crystal	theory	remark	CBM of the second layer relative to the first layer [eV]
β-(Al₀.₃₇₅Ga₀.₆₂₅)₂O₃/β-(Al₀.₇₅In₀.₂₅)₂O₃ heterostructure, (010) orientation, at the in-plane lattice constant of β-Al₀.₂₅Ga₁.₇₅O₃	an ML model of a dielectric-dependent hybrid+SOC	this method failed a lab check	0.0
β-Ga₂O₃/β-(Al₀.₆₂₅Ga₀.₃₇₅)₂O₃ heterostructure, (001) orientation, at the in-plane lattice constant of β-Al₀.₇₅Ga₁.₂₅O₃	an ML model of a dielectric-dependent hybrid+SOC	this method failed a lab check	1.2